Estimated by a model fitted to DFT

When B on the Hf sublattice in the first coordination shell of one Lu atom in place of a host Hf atom in HfO2 (space group Pca21) is calculated with ML-predicted HSE06 (remark: shallow levels aren't counted), the energy of the -3/-4 transition below the conduction band bottom is 0.43 eV.